Machine-learning estimates for materials that may not exist:

[ML-DFT (r2SCAN)] TaCrIr2 in P4/mmm, (001) surface: adsorption energy of NH3 by r2SCAN = -1.19 eV
[ML-RPBE] Nb2NiAs in P21/m, monoclinic, (10-1) face: adsorption energy of H by RPBE = -0.62 eV